Estimates only: a machine-learned model predicted what each named method would give, and no value below is a calculation or measurement. Some random noise has been added.

Property: defect binding energy (pair and separate parts all uncharged, positive means bound); system: the nearest-neighbour configuration of a vacancy left by a missing N atom and Au substituting for Si in β-Si3N4; estimated HSE06 value: 7.1 eV.
This section concerns the La(111)/VB(101) (CrB structure) interface after the addition of C at 0.75 monolayer coverage (remark: this method has passed no lab check, and failed one on pairs that react), whose relaxed work of adhesion in estimated r2SCAN+rVV10 is 3.1 J/m2.
The best-site segregation energy that estimated r2SCAN assigns to an interface between YSi and Ge(001) containing the Sn_Ge substitutional defect (remark: an idealized interface) is -0.4 eV.
Note that the estimated HSE06 interstitial trapping energy for a vacant site bordered by three Se in substitutional positions in Ge (Fd-3m) with a single Ni interstitial attached (remark: all defects neutral) is 2.1 eV.
